Machine-learning estimates, not calculations

According to surrogate DFT-HSE06, the Y-H pair (Y_Si–H_i) in alpha-quartz SiO2 (P3_221, no. 154) (remark: shallow levels aren't counted) has a double donor level (+2/+1) above Ev of 0.21 eV.

At the ML-DFT-HSE06 level, the Re-Y pair (Re_Al–Y_Al) in wurtzite AlN (P6_3mc, no. 186) (remark: shallow levels aren't counted) shows a donor level (+1/0) above Ev of 3.26 eV.